crystal, functional, remark, result
"Al0.75Ga0.25As0.875P0.125–Al0.3125Ga0.6875As0.1875P0.8125 heterointerface, (110) orientation, at the in-plane lattice constant of Al0.125Ga0.875As", ML-HSE06 with spin–orbit coupling, this method failed a lab check, valence band offset of the first layer with respect to the second layer -0.04 eV
2L-AlGe, ML-r²SCAN+rVV10, this method failed a lab check, work of adhesion (Wad) 0.327 J/m²